{"compound": "RhLi3Cu2", "space_group": "Pbam, no. 55", "method": "ML-r2SCAN meta-GGA", "logarithmic volume derivative of the magnetic moment": 3.71}
{"compound": "Ti2CrMoPtO9", "space_group": "C2/c", "method": "ML-r2SCAN+U", "logarithmic volume derivative of the magnetic moment": 0.33}
{"compound": "Ga2Cu3Ge8Ru3", "space_group": "P4/mmm", "method": "ML-r2SCAN meta-GGA", "logarithmic volume derivative of the magnetic moment": 2.34}
{"compound": "Mn2Fe3Si4", "space_group": "P-3m1, no. 164", "method": "ML-r2SCAN meta-GGA", "logarithmic volume derivative of the magnetic moment": 1.66}
{"compound": "Rb2La4Nd2MgFe3Se15", "space_group": "P-1, no. 2", "method": "ML-r2SCAN meta-GGA", "remark": "4f moments left out", "logarithmic volume derivative of the magnetic moment": 0.13}
{"compound": "Sc10Al9Co6Ru2Rh5", "space_group": "Immm, no. 71", "method": "ML-r2SCAN meta-GGA", "logarithmic volume derivative of the magnetic moment": 3.89}
{"compound": "Cr5O2F8", "space_group": "P21, no. 4", "method": "ML-r2SCAN+U", "logarithmic volume derivative of the magnetic moment": 0.10}
{"compound": "CaNiSeTe", "space_group": "P21/m", "method": "ML-r2SCAN meta-GGA", "logarithmic volume derivative of the magnetic moment": 1.62}
{"compound": "VIr4", "space_group": "I4/m, no. 87", "method": "ML-r2SCAN meta-GGA", "logarithmic volume derivative of the magnetic moment": 8.10}
{"compound": "VF3", "space_group": "Im-3", "method": "ML-r2SCAN meta-GGA", "logarithmic volume derivative of the magnetic moment": 0.03}
{"compound": "VMn4In", "space_group": "C2/m", "method": "ML-r2SCAN meta-GGA", "logarithmic volume derivative of the magnetic moment": 0.74}
{"compound": "EuPdIn", "space_group": "Pmn21", "method": "ML-r2SCAN meta-GGA", "logarithmic volume derivative of the magnetic moment": -0.01}
{"compound": "CeAgSn", "space_group": "Pnma", "method": "ML-r2SCAN meta-GGA", "logarithmic volume derivative of the magnetic moment": 0.15}
{"compound": "Rh2RuO6", "space_group": "P42/mnm", "method": "ML-r2SCAN meta-GGA", "logarithmic volume derivative of the magnetic moment": 3.84}
{"compound": "Zr2VZn", "space_group": "P4/mmm, no. 123", "method": "ML-r2SCAN meta-GGA", "logarithmic volume derivative of the magnetic moment": 0.92}
{"compound": "HfCo2Te4Pd", "space_group": "C2/m", "method": "ML-r2SCAN+rVV10", "logarithmic volume derivative of the magnetic moment": 1.05}
{"compound": "Sc2FeCoPt2In2", "space_group": "P-4m2, no. 115", "method": "ML-r2SCAN meta-GGA", "logarithmic volume derivative of the magnetic moment": 0.77}
{"compound": "Se14H14CoP8O2", "space_group": "P21/c, no. 14", "method": "ML-r2SCAN+rVV10", "logarithmic volume derivative of the magnetic moment": 0.00}
{"compound": "Ir2N", "space_group": "Fddd, no. 70", "method": "ML-r2SCAN meta-GGA", "logarithmic volume derivative of the magnetic moment": 5.10}
{"compound": "MoRuAs", "space_group": "P-62m, no. 189", "method": "ML-r2SCAN meta-GGA", "logarithmic volume derivative of the magnetic moment": 5.05}
{"compound": "ZrNi2Ir2", "space_group": "P-3m1, no. 164", "method": "ML-r2SCAN meta-GGA", "logarithmic volume derivative of the magnetic moment": 4.83}
{"compound": "TiMnCu4Zn2", "space_group": "P4/mmm, no. 123", "method": "ML-r2SCAN meta-GGA", "logarithmic volume derivative of the magnetic moment": 0.58}
{"compound": "Ga6CoCuIrRh2", "space_group": "P4/mmm, no. 123", "method": "ML-r2SCAN meta-GGA", "logarithmic volume derivative of the magnetic moment": 1.57}
{"compound": "Cd3Fe4Si4", "space_group": "I-43m", "method": "ML-r2SCAN meta-GGA", "logarithmic volume derivative of the magnetic moment": 1.66}